These calculated values have been blurred a little, so none is exact.

With approximate HSE06, the metastable transition level above valence band (+5/+4) for H<sub>i</sub>–N<sub>O</sub> in bixbyite indium(III) oxide (remark: N_O–H_i(+4) may not be converged) is 0.52 eV.
As for the antimony impurity occupying silicon site 1 in plane 4, surrounded by 4 Si, at an amorphous Zr<sub>0.50</sub>Si<sub>0.50</sub> contact on silicon (sample 2), the shift of the electron barrier with approximate r2SCAN (VASP, unrelaxed) comes out at about -0.64 eV.
Within approximate HSE06, the binding energy (positive if they attract) (between neutral defects) for Zn<sub>Sn</sub>–Zn<sub>Sn</sub> in tetragonal rutile tin dioxide (remark: the host may rearrange around Zn_Sn–Zn_Sn(0)) comes to 1.4 eV.
Question: For Ni3Si on Si(111), with segregated Pt (remark: this method failed its lab check), what is the electron barrier in approximate r2SCAN with HSE06 band edges? Answer: about 0.8 eV.
